Values estimated by a neural network for real and hypothetical materials:

With ML-DFT-r2SCAN, we obtain for orthorhombic Al2 Hg2 Se6 Zn1 in Ima2 a largest shear thickness coupling k2 of 3.2 %.